Estimates for ideal, clean interfaces

formula & functional & remark & result \\
\hline
Sr(001) on HfGeO$_4$(112) (scheelite structure) & surrogate r2SCAN+rVV10 & this method failed a lab check: a work of adhesion's change between two substrates & ideal work of separation (W$_{sep}$) 2.36 J m-2 \\
I41/amd Mo2N(001) on Fm-3m TaN(100) & surrogate r2SCAN+rVV10 & - & separation work 4.37 J m-2 \\
face-centered cubic Pb(110)/MgCu2-type NdPt$_2$(110) & surrogate r2SCAN+rVV10 & - & separation work 1.96 J m-2 \\
hexagonal Hf$_5$Ge$_3$(10-10)/tetragonal NdOBr(001) & surrogate r2SCAN+rVV10 & this method failed a lab check: work of separation & separation work 0.71 J m-2 \\
hexagonal MnAs(10-10)/orthorhombic Bi$_2$GeO$_5$(100) & surrogate r2SCAN+rVV10 & this method failed a lab check: work of separation & separation work 1.31 J m-2 \\
Y(0001) on TaN-terminated TaN(0001) (ε-TaN structure) & surrogate r2SCAN+rVV10 & this method has passed no lab check, and failed one on pairs that react & ideal work of separation (W$_{sep}$) 4.23 J m-2 \\
monoclinic CoGe(100)/monoclinic NbSb$_2$(20-1) & surrogate r2SCAN+rVV10 & - & separation work 1.94 J m-2 \\
Al(111) on WB(110) (α-MoB structure) & surrogate r2SCAN+rVV10 & this method has passed no lab check, and failed one on pairs that react & ideal work of separation (W$_{sep}$) 2.74 J m-2 \\
Ba(110) on TiO2-terminated BaTiO$_3$(001) (cubic perovskite structure) & surrogate r2SCAN+rVV10 & this method failed a lab check: a work of adhesion's change between two substrates & ideal work of separation (W$_{sep}$) 2.33 J m-2 \\
Pu2C3-type Y$_2$C$_3$(100)/monoclinic Al$_2$O$_3$(100) & surrogate r2SCAN+rVV10 & this method failed a lab check: work of separation & separation work 1.03 J m-2 \\
fcc Cu(110)/hexagonal Pd$_2$Ge(10-10) & surrogate r2SCAN+rVV10 & - & separation work 3.16 J m-2 \\
CsCl-type YAg(111)/body-centered cubic Na(111) & surrogate r2SCAN+rVV10 & - & separation work 1.18 J m-2 \\
tetragonal HfH$_2$(101)/hexagonal YCuO$_2$(10-10) & surrogate r2SCAN+rVV10 & this method failed a lab check: work of separation & separation work 1.3 J m-2 \\
hexagonal InN(0001)A/cotunnite-type BaH$_2$(001) & surrogate r2SCAN+rVV10 & - & separation work 1.3 J m-2 \\
Cd(0001) on NiSi(011) (MnP structure) & surrogate r2SCAN+rVV10 & this method has passed no lab check, and failed one on pairs that react & ideal work of separation (W$_{sep}$) 1.59 J m-2 \\
cubic Li$_2$AgSb(110)/orthorhombic LaRhO$_3$(001) & surrogate r2SCAN+rVV10 & - & separation work 1.68 J m-2 \\
δ-TaNi$_3$(100)/cementite-type Cr$_3$C(010) & surrogate r2SCAN+rVV10 & - & separation work 5.59 J m-2 \\
hexagonal Hf$_3$Al$_3$C$_5$(0001)/hexagonal LiPd(10-11) & surrogate r2SCAN+rVV10 & - & separation work 3.01 J m-2 \\
Fm-3m Pt(111) on P6/mmm HfB2(0001) & surrogate r2SCAN+rVV10 & - & separation work 6.33 J m-2 \\
orthorhombic Ca$_3$GeO(121)/cubic PbTiO$_3$(110) & surrogate r2SCAN+rVV10 & - & separation work 1.66 J m-2 \\
Pm-3m Sc3InN(110) on Fm-3m Ir(100) & surrogate r2SCAN+rVV10 & - & separation work 4.39 J m-2 \\
tetragonal WSi$_2$(101)/face-centered cubic Pt(111) & surrogate r2SCAN+rVV10 & - & separation work 4.49 J m-2 \\
Al(001) on YSi(010) (CrB structure) & surrogate r2SCAN+rVV10 & this method has passed no lab check, and failed one on pairs that react & ideal work of separation (W$_{sep}$) 1.81 J m-2 \\
D8m W$_5$Si$_3$(100)/cubic Ca$_3$SnO(100) & surrogate r2SCAN+rVV10 & this method failed a lab check: work of separation & separation work 2.03 J m-2 \\